Estimated by a model fitted to DFT

ML-estimated DFT-HSE06 predicts that Mg on Hf's site next to Te on O's site in monoclinic HfO2 (P21/c) has a binding energy (positive if they attract) (Mg_Hf(-2) + Te_O(0) → Mg_Hf–Te_O(-2)) of 1.14 eV.

ML-predicted DFT-HSE06 gives the Li-Ca pair (Liᵢ–Ca_Al) in sapphire (Al₂O₃) (remark: shallow levels aren't counted) a transition level above valence band (0/-2) of 7.9 eV.

surrogate DFT-HSE06 predicts that Ge on Si's site next to interstitial Mn in 3C-SiC (F-43m) has a binding energy (positive if they attract) (Ge_Si(0) + Mn_i(+2) → Ge_Si–Mn_i(+2)) of -0.04 eV.